Learned estimates of DFT results for possibly hypothetical materials (not simulated directly):

formula	symmetry	theory	resistivity at 300 K [μΩ cm]
PrZn	Pm$\bar{3}$m, cubic	ML-PBEsol with spin–orbit coupling	59
Nb$_{3}$Ni	Pm$\bar{3}$n, cubic	ML-r2SCAN meta-GGA	107
Li5Ba2O6	P-3m1	ML-r2SCAN meta-GGA	79
GaCr$_{2}$Se$_{4}$	Fd$\bar{3}$m, cubic	ML-r2SCAN meta-GGA	86
NaPt$_{3}$Rh	P6/mmm, hexagonal	ML-PBEsol with spin–orbit coupling	20
Ba$_{7}$Bi$_{3}$Sb$_{7}$P$_{8}$	Imm2, orthorhombic	ML-DFT (PBEsol)	65
PrRhNi	P4/nmm, tetragonal	ML-r2SCAN meta-GGA	36
Pd$_{5}$Cd	Cmmm, orthorhombic	ML-DFT (PBEsol)	11
Cu$_{7}$SbAu$_{2}$	Pmna, orthorhombic	ML-PBEsol with spin–orbit coupling	10
Fe$_{3}$Ge	Pm$\bar{3}$m, cubic	ML-DFT (PBEsol)	21
Ca7Co6B8	P-6m2	ML-r2SCAN meta-GGA	47
Ti3Se4	P63/m	ML-r2SCAN meta-GGA	89
CuAg$_{8}$BiSb$_{3}$	C2/c, monoclinic	ML-r2SCAN meta-GGA	34
ordered LaGa$_{0.5}$Al$_{2.5}$	Amm2, orthorhombic	ML-r2SCAN meta-GGA	36
CuHgAuSnTe4	Pm	ML-r2SCAN meta-GGA	88
La5Mg4Al	P4/mmm	ML-r2SCAN meta-GGA	78
Hf$_{5}$Mo$_{9}$N$_{5}$	P4/mmm, tetragonal	ML-r2SCAN meta-GGA	24
TiZnSi	P$\bar{6}$, hexagonal	ML-r2SCAN meta-GGA	33
Hf$_{4}$SnGe$_{3}$Se$_{4}$	Cmcm, orthorhombic	ML-r2SCAN meta-GGA	27
LaGa$_{2}$	Fd$\bar{3}$m, cubic	ML-r2SCAN meta-GGA	55
Mg$_{2}$Sc$_{5}$Co$_{4}$Si$_{3}$B$_{4}$	P$\bar{6}$2m, hexagonal	ML-r2SCAN meta-GGA	51
Y$_{2}$Ni$_{2}$In	Cmmm, orthorhombic	ML-r2SCAN meta-GGA	19
Nb$_{3}$Be$_{2}$	P4/mbm, tetragonal	ML-r2SCAN meta-GGA	32
LuRh$_{4}$B	P6/mmm, hexagonal	ML-DFT (PBEsol)	36